All values below are estimates from a machine-learned model of what the named method would give, not calculations or measurements. Some random noise has been added.

The estimated HSE06 association energy (energy cost of separating the pair) for neutral defects for the (Ta$_{\mathrm{Ge}}$–N$_{\mathrm{Si}}$) defect complex in zinc-blende Si$_{0.5}$Ge$_{0.5}$ (F-43m, #216, long-range-ordered alloy) is about 2.5 eV.
The trap binding energy (last interstitial only, all species neutral, positive if trapped) obtained with estimated HSE06 for interstitial oxygen held at the vacancy-centred Sn3V cluster in diamond cubic Si (Fd-3m) is 1.23 eV.
The estimated HSE06 data give the interstitial-to-cluster binding energy for the defect in α-germanium made by adding a single nickel interstitial to the vacancy-centred C2V cluster (remark: all defects neutral) as about 3.11 eV.
Note on an extra nickel atom between lattice sites trapped by the vacancy-centred B3V cluster in diamond cubic Si (Fd-3m): sequential binding energy (energy with which the preformed neutral cluster holds one further neutral interstitial) with estimated HSE06 is 2.4 eV.
System: a complex of substitutional beryllium and substitutional oxygen (Be_Si–O_Si) in diamond cubic Si; functional: estimated HSE06; E_bind (positive = bound) for neutral pair from neutral constituents: 2.2 eV.
For reference, the estimated HSE06 complex binding energy for neutral pair from neutral constituents (positive = bound) for Sc on Si's site next to interstitial C in diamond cubic Si (Fd-3m) is 2.85 eV.
Property: incremental interstitial binding energy; system: the chlorine interstitial held at a complex of one vacancy and one Bi on adjoining lattice sites in diamond-cubic Ge (Fd-3m) (remark: all defects neutral); estimated HSE06 value: 2.38 eV.
